Rough figures, taken from calculations and perturbed at random.

In approximate PBE0, the binding energy of the complex (positive = bound) for $\mathrm{Cl_{O}}^{×}$ + $\mathrm{V_{O}}^{×}$ → ($\mathrm{Cl_{O}}$–$\mathrm{V_{O}}$)$^{×}$ associated with Cl on O's site next to a vacancy of O in monoclinic ZrO2 (P21/c) is about 0.13 eV.
Approximate HSE06 | a pair made of Zn on the Ga site and an interstitial H atom in monoclinic gallia | binding energy of the complex (positive = bound) for Fermi level at the host's own trapped hole's level | 0.2 eV
This section concerns a pair made of Al on the Ga site and N on the O site in monoclinic gallia, whose binding energy of the complex (positive = bound) for $\mathrm{Al_{Ga}}^{×}$ + $\mathrm{N_{O}}^{•}$ → ($\mathrm{Al_{Ga}}$–$\mathrm{N_{O}}$)$^{•}$ in approximate r2SCAN is about -0.21 eV.
The table lists the approximate r2SCAN binding energy of the complex (positive = bound) for $\mathrm{Ge_{Al}}^{•}$ + $\mathrm{Ge_{Al}}^{•}$ → ($\mathrm{Ge_{Al}}$–$\mathrm{Ge_{Al}}$)$^{••}$ for Ge on Al's site next to Ge on Al's site in wurtzite AlN (P63mc) as -0.69 eV.
Evaluating the binding energy of the complex (positive = bound) for Fermi level at the valence band maximum for a pair made of As on the Si site and Hf on the Si site in quartz (silicon dioxide) (No. 154) with approximate HSE06 gives 0.77 eV.
The approximate HSE06 result for the binding energy of the complex (positive = bound) for $\mathrm{Ca_{Al}}^{×}$ + $\mathrm{Ca_{Al}}^{•}$ → ($\mathrm{Ca_{Al}}$–$\mathrm{Ca_{Al}}$)$^{•}$ of Ca on Al's site next to Ca on Al's site in α-Al2O3 (R-3c) (remark: the host may rearrange around Ca_Al–Ca_Al(+1)) is 0.9 eV.
Using approximate HSE06, we find that the binding energy of the complex (positive = bound) for $\mathrm{Ga_{Ge}}$′ + $\mathrm{Li_{i}}^{•}$ → ($\mathrm{Ga_{Ge}}$–$\mathrm{Li_{i}}$)$^{×}$ for Ga on Ge's site next to interstitial Li in diamond-cubic Ge (Fd-3m) is about -0.1 eV.
The table lists the approximate HSE06 binding energy of the complex (positive = bound) for Fermi level at the conduction band minimum for a pair made of P on the N site and a Ga interstitial in gallium(III) nitride (GaN) as 0.7 eV.
Estimated binding energy of the complex (positive = bound) for $\mathrm{Ge_{In}}^{•}$ + $\mathrm{N_{O}}^{••}$ → ($\mathrm{Ge_{In}}$–$\mathrm{N_{O}}$)$^{•••}$ for a pair made of Ge on the In site and N on the O site in bixbyite indium sesquioxide (approximate HSE06): about 0.42 eV.
The approximate HSE06 functional places the binding energy of the complex (positive = bound) for $\mathrm{Sn_{Hf}}^{×}$ + $\mathrm{V_{Hf}}^{×}$ → ($\mathrm{Sn_{Hf}}$–$\mathrm{V_{Hf}}$)$^{×}$ for a pair made of Sn on the Hf site and the Hf vacancy in baddeleyite-type hafnium dioxide (remark: the host may rearrange around Sn_Hf–v_Hf(0); Sn_Hf–v_Hf can rearrange into a lower defect; the host may rearrange around v_Hf(0)) at -0.65 eV.
The approximate HSE06 result for the binding energy of the complex (positive = bound) for Fermi level at the conduction band minimum of a pair made of Al on the Hf site and Si on the Hf site in baddeleyite-type hafnium dioxide (remark: some electrons of Al_Hf–Si_Hf(-3) may be the host's own; some electrons of Si_Hf(-2) may be the host's own) is 0.1 eV.
